Surrogate-model predictions

Si-I, N_Si-Liᵢ by ML-estimated HSE06 hybrid DFT -> binding energy (positive if they attract) (N_Si(0) + Li_i(+1) → N_Si–Li_i(+1)) 0.31 eV
HfZrO4 (Pc), Li on Hf's site next to Re on Zr's site, an ordered alloy by estimated HSE06 hybrid DFT -> binding energy (positive if they attract) (Li_Hf(0) + Re_Zr(+3) → Li_Hf–Re_Zr(+3)) 0.39 eV
diamond (C), P_C-Hᵢ by ML-HSE06 hybrid DFT -> binding energy (positive if they attract) (P_C(+1) + H_i(0) → P_C–H_i(+1)) -0.22 eV
o-HfO₂ (Pca2₁, orthorhombic), Lu_Hf-W_Hf by ML-predicted HSE06 hybrid DFT -> binding energy (positive if they attract) (Lu_Hf(-1) + W_Hf(+2) → Lu_Hf–W_Hf(+1)) 0.47 eV
diamond-cubic Ge (Fd-3m), Al on Ge's site next to In on Ge's site by ML-estimated HSE06 hybrid DFT -> binding energy (positive if they attract) (Fermi level at mid-gap) -0.64 eV
cubic GaAs, C_Ga-F_As by surrogate HSE06 hybrid DFT -> binding energy (positive if they attract) (C_Ga(-1) + F_As(0) → C_Ga–F_As(-1)) 2.03 eV
h-BN (P6₃/mmc, hexagonal), Be_B-Mo_B by ML-predicted HSE06 hybrid DFT -> binding energy (positive if they attract) (Be_B(-1) + Mo_B(0) → Be_B–Mo_B(-1)) 0.41 eV
w-AlN, Fe_Al-Nᵢ by ML-HSE06 hybrid DFT -> binding energy (positive if they attract) (Fe_Al(0) + N_i(0) → Fe_Al–N_i(0)) 1.14 eV